At the ML-r2SCAN+U level, GeMoO₆Y [R3̄] shows a F_vib(50 K) of 70.1 meV atom⁻¹.